Predictions of a model fitted to DFT for possibly hypothetical materials

We ran ML-r2SCAN on trigonal CaSeO4 (space group P3_121, no. 152) and found that its εs is 8.4. We ran ML-r2SCAN and HSE06 on orthorhombic K2Co3S4 (space group Ibam, no. 72) and found that its εs is 8.7. We ran ML-r2SCAN and r2SCAN+rVV10 on monoclinic BaMgZnAs2 (space group P2/c, no. 13) and found that its εs is 17.9. We ran ML-r2SCAN on orthorhombic FeAu2(SO4)4 (space group Fdd2, no. 43) and found that its εs is 6.8. We ran ML-PBEsol on monoclinic ZrGe3O8 (space group Pm, no. 6) and found that its εs is 17.1. When hexagonal LiSrAl2N3 (space group P6_3/mmc, no. 194) is calculated with ML-r2SCAN, the εs is 14.8. When hexagonal Li3Nb7O19 (space group P6_3/m, no. 176) is calculated with ML-r2SCAN+U, with HSE06's ε∞, the εs is 61.5. When cubic BaSrTiPbO6 (space group F-43m, no. 216) is calculated with ML-PBE0, the εs is 63.3.